These calculated values have been blurred a little, so none is exact

## α-Al2O3, nearest-neighbour configuration of the Cu interstitial and the Ca_Al substitutional defect
approximate HSE06 results
remark: Ca_Al–Cu_i(+3) may not be converged
depth of the +3/+2 level below the CBM: 8.01 eV